According to ML-r2SCAN, CoHf3 [P4/mmm] has an unscreened free-carrier plasma energy ħω_p of 3.81 eV. At the ML-r2SCAN level, Sc3RhPt2 [Cmmm] shows an unscreened free-carrier plasma energy ħω_p of 6.42 eV. At the ML-r2SCAN level, Au4Zn3 [I-43d] shows an unscreened free-carrier plasma energy ħω_p of 6.90 eV. At the ML-r2SCAN level, TiSrRhSn [F-43m] shows an unscreened free-carrier plasma energy ħω_p of 3.03 eV.